Learned estimates of DFT results for possibly hypothetical materials

crystal; symmetry; system; functional; work function [eV]
Al2ZnFe3; P-3m1; (10-10) face; ML-DFT-r2SCAN; 4.4
Ga2IrSn; P63/mmc; (10-11) surface; ML-DFT-r2SCAN; 4.4
Zn4Cr2Lu; I4/mmm; (1 0 0) face; ML-DFT-r2SCAN; 4.1
GaMnO4; Cmmm; (0 2 1) face; ML-DFT-r2SCAN; 7.1